Estimated by a model fitted to DFT

compound; system; method; remark; result
4H-SiC; Mg on C's site next to interstitial Ni; estimated HSE06; shallow levels aren't counted; transition level above valence band (+1/0) 1 eV
HfO2; N(i) with charge -1, polar orthorhombic; ML-estimated HSE06; -; hopping barrier for long-range diffusion 1.16 eV